Q: What does ML-r2SCAN give for a-Si–Al–Zr–O (19.5 at.% Si, 12.4 at.% Al, 3.5 at.% Zr and 64.6 at.% O) (remark: a learned potential made the glass)?
A: The static dielectric constant is 6.03.

Task: estimate the ML-r2SCAN result for a-SiN:H (54 at.% Si, 25 at.% N and 21 at.% H, mass density 2.505 g cm⁻³) (remark: a learned potential made the glass).
Answer: static dielectric constant 11.9

Q: What does ML-r2SCAN give for a-HfSe (atomic ratio Hf:Se = 54:46) (remark: a learned potential made the glass)?
A: The static dielectric constant is 18.1.

Task: estimate the ML-r2SCAN result for a-Si–Al–Ge–O (15.2 at.% Si, 12.8 at.% Al, 7.4 at.% Ge and 64.5 at.% O) (remark: a learned potential made the glass).
Answer: static dielectric constant 5.50

Q: What does ML-r2SCAN give for amorphous B49Si33Bi18 oxide (remark: a learned potential made the glass)?
A: The static dielectric constant is 6.27.

Task: estimate the ML-r2SCAN result for amorphous Si51Hf30Zr19 oxynitride with 18% N (remark: a learned potential made the glass).
Answer: static dielectric constant 11.5

Q: What does ML-r2SCAN give for a-Nb–Ti–O (26.6 at.% Nb, 2.3 at.% Ti and 71.1 at.% O) (remark: a learned potential made the glass)?
A: The static dielectric constant is 25.0.

Q: What does ML-r2SCAN give for a-SiC$_{0.559}$N$_{0.136}$ (mass density 2.428 g cm⁻³) (remark: a learned potential made the glass)?
A: The static dielectric constant is 14.0.

Q: What does ML-r2SCAN give for a-Hf–La–Ga–O–N (19 at.% Hf, 12.4 at.% La, 7.4 at.% Ga, 48.4 at.% O and 12.9 at.% N) (remark: a learned potential made the glass)?
A: The static dielectric constant is 21.3.

Q: What does ML-r2SCAN give for amorphous La55Si34Nb11 oxide (remark: a learned potential made the glass)?
A: The static dielectric constant is 17.2.

Q: What does ML-r2SCAN give for a-Ta–Al–O (26.7 at.% Ta, 2.6 at.% Al and 70.7 at.% O) (remark: a learned potential made the glass)?
A: The static dielectric constant is 17.2.

Task: estimate the ML-r2SCAN result for a-SiAsSe (atomic ratio Si:As:Se = 14:17:69) (remark: a learned potential made the glass).
Answer: static dielectric constant 7.8

Q: What does ML-r2SCAN give for amorphous La55Hf45 oxide (remark: a learned potential made the glass)?
A: The static dielectric constant is 22.7.

Task: estimate the ML-r2SCAN result for a-Zn–Al–O (39.8 at.% Zn, 8.2 at.% Al and 52 at.% O) (remark: a learned potential made the glass).
Answer: static dielectric constant 11.3

Q: What does ML-r2SCAN give for amorphous Ti52Al36W12 oxide (remark: a learned potential made the glass)?
A: The static dielectric constant is 17.5.

Task: estimate the ML-r2SCAN result for amorphous Zn70Sb20Ga10 oxide (remark: a learned potential made the glass).
Answer: static dielectric constant 13.6

Task: estimate the ML-r2SCAN result for a-GaGeSe (atomic ratio Ga:Ge:Se = 19:37:44) (remark: a learned potential made the glass).
Answer: static dielectric constant 18.2

Q: What does ML-r2SCAN give for a-Zr–B–O–N (38 at.% Zr, 4.2 at.% B, 8.7 at.% O and 49.1 at.% N) (remark: a learned potential made the glass)?
A: The static dielectric constant is 29.0.

Q: What does ML-r2SCAN give for amorphous Sn64Al31Zn5 oxide (remark: a learned potential made the glass)?
A: The static dielectric constant is 13.1.

Q: What does ML-r2SCAN give for a-In–Zn–Si–O (28.9 at.% In, 7.7 at.% Zn, 4.1 at.% Si and 59.3 at.% O) (remark: a learned potential made the glass)?
A: The static dielectric constant is 14.5.

Task: estimate the ML-r2SCAN result for amorphous In82Al11Sn7 oxide (remark: a learned potential made the glass).
Answer: static dielectric constant 15.4

Task: estimate the ML-r2SCAN result for a-Sn–Si–La–O (21.2 at.% Sn, 10.4 at.% Si, 2 at.% La and 66.3 at.% O) (remark: a learned potential made the glass).
Answer: static dielectric constant 11.4

Q: What does ML-r2SCAN give for amorphous Hf49Al30Ta21 oxide (remark: a learned potential made the glass)?
A: The static dielectric constant is 16.0.

Task: estimate the ML-r2SCAN result for a-GeTeSe (atomic ratio Ge:Te:Se = 12:79:9) (remark: a learned potential made the glass).
Answer: static dielectric constant 29.7

Q: What does ML-r2SCAN give for a-Al–Y–Hf–O (21.7 at.% Al, 10.4 at.% Y, 6.6 at.% Hf and 61.3 at.% O) (remark: a learned potential made the glass)?
A: The static dielectric constant is 13.2.

Task: estimate the ML-r2SCAN result for a-Zn–W–Bi–Sn–O (14.8 at.% Zn, 10.1 at.% W, 7.6 at.% Bi, 3.6 at.% Sn and 63.8 at.% O) (remark: a learned potential made the glass).
Answer: static dielectric constant 16.1

Task: estimate the ML-r2SCAN result for a-Al–K–O (25.4 at.% Al, 24.4 at.% K and 50.2 at.% O) (remark: a learned potential made the glass).
Answer: static dielectric constant 7.8

Task: estimate the ML-r2SCAN result for a-Al–Si–Y–O (25.4 at.% Al, 10.6 at.% Si, 1.9 at.% Y and 62.1 at.% O) (remark: a learned potential made the glass).
Answer: static dielectric constant 7.5

Q: What does ML-r2SCAN give for amorphous Al44Zn33In23 oxide (remark: a learned potential made the glass)?
A: The static dielectric constant is 11.4.

Q: What does ML-r2SCAN give for a-Al–La–Y–O (25.2 at.% Al, 10 at.% La, 4.8 at.% Y and 60 at.% O) (remark: a learned potential made the glass)?
A: The static dielectric constant is 13.9.

Task: estimate the ML-r2SCAN result for a-Hf–Zn–O (25.1 at.% Hf, 12.4 at.% Zn and 62.5 at.% O) (remark: a learned potential made the glass).
Answer: static dielectric constant 18.1

Q: What does ML-r2SCAN give for a-La–Hf–Ta–O (17.5 at.% La, 15 at.% Hf, 3.2 at.% Ta and 64.3 at.% O) (remark: a learned potential made the glass)?
A: The static dielectric constant is 22.3.